| compound | symmetry | functional | result |
|---|---|---|---|
| Ir2O2(CN2) | P-3m1 | ML-r2SCAN+SOC | spin-splitting coefficient αVB 0.0000 eV Å |
| GaSeTaO6 | P42nm | ML-r2SCAN+U shifted to the HSE06 gap | α_dir(589 nm) 0.0 per μm |
| Li10H12Br6N4Se | Fdd2 | ML-r2SCAN+rVV10 | electron DOS effective mass 0.51 m0 |
| K2PoBr6 | I4/m | ML-r2SCAN shifted to the HSE06 gap+SOC | real part of the refractive index at 589 nm with the electric field perpendicular to c 2.46 |
| Sr2YAl5GePt8 | P-3m1 | ML-r2SCAN meta-GGA | C12 102 GPa |
| ZrAu4Zn2Ga | P4/mmm | ML-r2SCAN meta-GGA | average volume per atom 17.1 Å³/atom |
| NbRhPdSn | P-3m1 | ML-r2SCAN meta-GGA | average speed of sound 2.30 km s⁻¹ |
| ordered Sn0.125Ge0.875Se0.875S0.125 | Cmc21 | ML-r2SCAN+rVV10 and r2SCAN | max. longitudinal piezo coefficient e 0.52 C/m² |
| Ni12Zn9Sn2Ge | P-6m2 | ML-r2SCAN meta-GGA | bulk modulus (K) 157 GPa |
| Cs3Ce2YS6 | C2/m | ML-r2SCAN+rVV10 shifted to the HSE06 gap | optical birefringence (λ → ∞) 0.062 |
| InPu2F8 | C2/m | ML-r2SCAN meta-GGA | saturation magnetisation μ_0M_s 0.614 T |
| Ba3BAlSi2 | Imm2 | ML-r2SCAN meta-GGA | interband part of Im ε(ω) at a photon energy of 1.25 eV 11.7 |